sodium tetraiodoaluminate (space group Pnma, No. 62), (011) slab, from the bulk band edges; ML-HSE; VBM depth below vacuum: 6.93 eV
Mg₃Ga₂O₆ (space group Pmma, No. 51), (001) slab, from the bulk band edges; ML-HSE; VBM depth below vacuum: 7.16 eV
SrUSi₂MoO₁₁ (space group Pbcm, No. 57), (001) slab, from the bulk band edges; ML-r²SCAN; VBM depth below vacuum: 7.92 eV
MgZr(AsO₄)₂ (space group I4̄m2, No. 119), (100) slab, from the bulk band edges; ML-HSE; VBM depth below vacuum: 9.35 eV
AgInMo2O8 (space group P-3m1), (01-12) surface, from the bulk band edges; ML-r²SCAN; VBM depth below vacuum: 7.57 eV
Cu₂AsN₃ (space group Cmc2₁, No. 36), (110) slab, from the bulk band edges; ML-r²SCAN; VBM depth below vacuum: 5.37 eV
Ac₂O(CN₂)₂ (space group C2/c, No. 15), (110) slab, from the bulk band edges; ML-HSE; VBM depth below vacuum: 6.24 eV
CdZnSeS (space group P2₁/c, No. 14), (011) slab, from the bulk band edges; ML-HSE; VBM depth below vacuum: 6.43 eV